Output of a DFT surrogate for real and hypothetical materials:

Calculations on SrCaCdSb2 (Cmc21) with ML-r2SCAN+rVV10 and r2SCAN yield a maximum harvesting FOM (e31,f)²/(ε_0ε_r) of 2.48 GPa.